Surrogate-model predictions

[ML-r²SCAN+rVV10] cubic NaCl (100)/trigonal Pr2O2Se (01-11) stack: interfacial work of separation = 0.5 J/m^2
[ML-r²SCAN+rVV10] Fd-3m ZrMo2(110) on Ia-3 Y2O3(110) (remark: this method failed a lab check: work of separation): interfacial work of separation = 2.2 J/m^2
[ML-r²SCAN+rVV10] monoclinic TaS3 (10-2)/cubic CdTe (100) stack (remark: this method failed a lab check: work of separation): interfacial work of separation = 0.2 J/m^2
[ML-r²SCAN+rVV10] trigonal Hf2N2S (0001)/trigonal CaZn2As2 (0001) stack: interfacial work of separation = 0.7 J/m^2
[ML-r²SCAN+rVV10] scheelite-structured CaWO4 (001) covered by Rh (111) (remark: this method failed a lab check: a work of adhesion's change between two substrates): interfacial work of separation = 0.8 J/m^2
[ML-r²SCAN+rVV10] Fm-3m Al(111) on P6/mmm SrPd5(0001): interfacial work of separation = 4.3 J/m^2
[ML-r²SCAN+rVV10] ruthenium diboride-structured OsB2 (210) covered by Tl (0001) (remark: this method has passed no lab check, and failed one on pairs that react): interfacial work of separation = 1.6 J/m^2
[ML-r²SCAN+rVV10] hexagonal NiSb (10-11)/tetragonal ZrSiS (001) stack: interfacial work of separation = 1.2 J/m^2
[ML-r²SCAN+rVV10] Pm-3m PrCd(100) on P63/mmc CuScO2(11-22) (remark: this method failed a lab check: work of separation): interfacial work of separation = 2.5 J/m^2
[ML-r²SCAN+rVV10] Pm-3m Po(100) on I-42d CuGaTe2(110) (remark: this method failed a lab check: work of separation): interfacial work of separation = 0.4 J/m^2
[ML-r²SCAN+rVV10] rhombohedral Ni3C (01-12)/cubic ScAl3 (111) stack: interfacial work of separation = 4.1 J/m^2
[ML-r²SCAN+rVV10] cubic Sc3InN (110)/hexagonal TaB2 (10-11) stack: interfacial work of separation = 2.6 J/m^2
[ML-r²SCAN+rVV10] orthorhombic Mo2C (010)/hexagonal Ti3Se4 (10-10) stack: interfacial work of separation = 2.2 J/m^2
[ML-r²SCAN+rVV10] tetragonal Zr5Te4 (110)/α-Pt2Si (100) stack: interfacial work of separation = 1.6 J/m^2
[ML-r²SCAN+rVV10] tetragonal Hf2Si (101)/tetragonal SrGa4 (103) stack: interfacial work of separation = 2.5 J/m^2
[ML-r²SCAN+rVV10] orthorhombic Sc2Te3 (001)/tetragonal AlInAs2 (100) [zincblende (110)] stack: interfacial work of separation = 1.1 J/m^2
[ML-r²SCAN+rVV10] tetragonal Hf3Ge2 (110)/orthorhombic Sr2SnS4 (010) stack (remark: this method failed a lab check: work of separation): interfacial work of separation = 2.1 J/m^2
[ML-r²SCAN+rVV10] L12 ThRh3 (110)/ferroelectric orthorhombic HfO2 (110) stack (remark: this method failed a lab check: work of separation): interfacial work of separation = 2.1 J/m^2
[ML-r²SCAN+rVV10] Pmmn Cu3Al(100) on Im-3m Mo(111): interfacial work of separation = 3.6 J/m^2
[ML-r²SCAN+rVV10] P63/mcm Hf5Ge3(0001) on Fm-3m LaH2(111): interfacial work of separation = 1.8 J/m^2
[ML-r²SCAN+rVV10] rhombohedral KLaO2 (0001)/cubic ZnS (110) stack: interfacial work of separation = 0.2 J/m^2
[ML-r²SCAN+rVV10] Sb(0001) on WB(112) (α-MoB structure) (remark: this method has passed no lab check, and failed one on pairs that react): interfacial work of separation = 1.2 J/m^2
[ML-r²SCAN+rVV10] tetragonal InGaAs2 (112) [zincblende (110)]/spinel Mg2GeO4 (110) stack: interfacial work of separation = 1.6 J/m^2
[ML-r²SCAN+rVV10] cubic ScB12 (110)/monoclinic ScTaO4 (110) stack (remark: this method failed a lab check: work of separation): interfacial work of separation = 2 J/m^2